Rough figures, taken from calculations and perturbed at random

approximate r2SCAN meta-GGA predicts that the nitrogen–vacancy pair moving on the selenium sublattice in bulk 2H-WSe2 (charge state +1) has a migration barrier (within the (0 0 1) plane) of 3.39 eV.
approximate HSE06 hybrid DFT gives the (V_N + Be_Ga) complex in GaN a binding energy (positive if they attract) (Be_Ga(-1) + v_N(+3) → Be_Ga–v_N(+2)) of 2.75 eV.
approximate HSE06 hybrid DFT gives the (Zn_Al + Zn_Al) complex in α-Al2O3 a transition level above valence band (+2/+1) of 0.31 eV.
approximate HSE06 hybrid DFT predicts that Ti on Al's site next to Zn on Al's site in wurtzite AlN (space group P63mc) has a transition level above valence band (+1/0) of 0.09 eV.
approximate HSE06 hybrid DFT predicts that the (O_C + O_C) complex in cubic diamond (C) has a binding energy (positive if they attract) (O_C(-1) + O_C(0) → O_C–O_C(-1)) of 4.75 eV.
approximate r2SCAN meta-GGA gives the nitrogen–vacancy pair moving on the sulfur sublattice in zinc-blende ZnS (charge state +1) a migration barrier (in all three dimensions) of 2.97 eV.
approximate HSE06 hybrid DFT gives La on Zr's site next to a vacancy of O in ZrSiO4 (space group I41/amd) a transition level below conduction band (-1/-2) of 0.04 eV.
approximate r2SCAN meta-GGA gives interstitial palladium (Pd_i) diffusion in GaSb (charge state 0) a migration barrier (in all three dimensions) of 0.64 eV.